Output of a DFT surrogate (not first-principles results)

Si0.7Al0.22Ta0.08OxNy glass (N/(N+O) = 0.35)
functional: an ML model of a learned potential
density: 3.20 g cm⁻³